{"formula": "amorphous Ta2O5–Al2O3 (92 mol% Ta2O5, 8 mol% Al2O3)", "xc": "ML-r²SCAN+rVV10", "remark": "a learned potential made the glass", "mass per unit volume [g/cc]": 7.22}